1. RbAgBrCl (Cmcm): ML-r2SCAN+rVV10 hole mass 1.09 m_e